These calculated values have been blurred a little, so none is exact.

The approximate r²SCAN prediction for the partition energy E_part (in Al0.5Ga0.5As − in GaAs) of Sc substituting for Al or Ga at the Al0.5Ga0.5As/GaAs(001) interface (at a coverage of 1.56 × 10¹⁴ atoms cm⁻²) is -0.25 eV.
With the approximate r²SCAN functional, the partition energy ΔE_part (in Ge relative to in Si) for the Ge/Si(111) heterostructure with an interfacial Ge or Si atom replaced by Tl (at a coverage of 1.95 × 10¹⁴ atoms cm⁻²) works out to about -0.4 eV.
The entry for Ge in place of Al or Ga at the interface of Al0.25Ga0.75As on GaAs(001) (1.56×10¹⁴ per cm²) records the approximate HSE partition energy E_part (in Al0.25Ga0.75As − in GaAs) as 0.05 eV.
The value we adopt for the approximate r²SCAN site energy inside Si0.5Ge0.5 with respect to that inside Si of interstitial O at the Si0.5Ge0.5/Si(001) interface (at a coverage of 1.69 × 10¹⁴ atoms cm⁻²) (remark: the alloy is an ordered stand-in) is about -0.01 eV.
This section concerns Be substituting for Al or Ga at the AlAs/GaAs(001) interface (at a coverage of 1.56 × 10¹⁴ atoms cm⁻²), whose partition energy E_part (in AlAs − in GaAs) in approximate HSE is about 0.44 eV.
Estimated site energy inside Si0.5Ge0.5 with respect to that inside Si for Bi incorporated on Ge or Si sites at the boundary between the Si0.5Ge0.5 layer and the underlying Si(001) (at a coverage of 1.69 × 10¹⁴ atoms cm⁻²) (remark: the alloy is an ordered stand-in) (approximate HSE): about 0.0 eV.
The approximate r²SCAN partition energy E_part (in Al0.5Ga0.5As − in GaAs) for substitutional Bi on the As site at the Al0.5Ga0.5As/GaAs(001) interface (at a coverage of 1.56 × 10¹⁴ atoms cm⁻²) is 0.3 eV.
For substitutional Sb on the N site at the Al0.25Ga0.75N/GaN(0001) interface (at a coverage of 2.85 × 10¹⁴ atoms cm⁻²), the approximate r²SCAN partition energy E_part (in Al0.25Ga0.75N − in GaN) is about 0.4 eV.
Question: For Cl as an interstitial at the interface of Si on Si0.75Ge0.25(001) (1.66×10¹⁴ per cm²) (remark: the alloy is an ordered stand-in), what is the energy of transfer from bulk Si0.75Ge0.25 to bulk silicon in approximate HSE? Answer: about 0.01 eV.
The predicted site energy inside GaAs with respect to that inside Ge for interstitial Li at the GaAs/Ge(001) interface (at a coverage of 1.55 × 10¹⁴ atoms cm⁻²), using approximate r²SCAN, is about 0.2 eV.
We consider Bi in place of Ge or Si at the interface of Ge on Si0.25Ge0.75(001) (1.59×10¹⁴ per cm²) (remark: the alloy is an ordered stand-in), for which the approximate HSE energy of transfer from bulk Si0.25Ge0.75 to bulk germanium is 0.1 eV.
